TiNbPd$_2$ in No. 123 was studied in ML-DFT-r2SCAN, where its position of the lowest plasmon resonance equals 11.2 eV.
Ti5Mo in Cmmm was studied in ML-DFT-r2SCAN, where its position of the lowest plasmon resonance equals 10.4 eV.
Within ML-DFT-r2SCAN, Na6Sn10Pd9S5 in P4/nmm is found to have a position of the lowest plasmon resonance of 13.8 eV.
Within ML-DFT-r2SCAN, Sm$_2$CuS in No. 63 is found to have a position of the lowest plasmon resonance of 13.6 eV.
Hf2VZn in P4/mmm was studied in ML-DFT-r2SCAN, where its position of the lowest plasmon resonance equals 16.2 eV.
Ca6Pd5Ti in Cmmm was studied in ML-DFT-r2SCAN, where its position of the lowest plasmon resonance equals 9.7 eV.
Within ML-DFT-r2SCAN, Gd$_3$Cu$_7$Ge$_7$AsS$_9$ in No. 65 is found to have a position of the lowest plasmon resonance of 18.0 eV.
Within ML-DFT-r2SCAN, La4Ni2IrAu in R3m is found to have a position of the lowest plasmon resonance of 10.9 eV.
CaAu$_2$Bi$_2$ in No. 11 was studied in ML-DFT-r2SCAN, where its position of the lowest plasmon resonance equals 11.4 eV.
Within ML-r2SCAN+rVV10, Zr$_8$Sn$_8$Sb$_3$Te$_{13}$ in No. 225 is found to have a position of the lowest plasmon resonance of 17.0 eV.
Sm$_3$In$_3$Fe$_8$Rh$_4$ in No. 127 was studied in ML-DFT-r2SCAN, where its position of the lowest plasmon resonance equals 13.2 eV.
Within ML-DFT-r2SCAN, Ca4Mg6GaAg in R-3m is found to have a position of the lowest plasmon resonance of 10.3 eV.
Within ML-DFT-r2SCAN, Ni$_2$CuAuZn$_4$ in No. 166 is found to have a position of the lowest plasmon resonance of 12.9 eV.
Within ML-DFT-r2SCAN, Eu$_2$AuPb in No. 123 is found to have a position of the lowest plasmon resonance of 11.1 eV.
LaMn$_3$Al$_4$Ga$_3$ in No. 136 was studied in ML-DFT-r2SCAN, where its position of the lowest plasmon resonance equals 14.8 eV.
Within ML-DFT-r2SCAN, YHf$_3$Fe$_2$Pd$_2$ in No. 69 is found to have a position of the lowest plasmon resonance of 13.7 eV.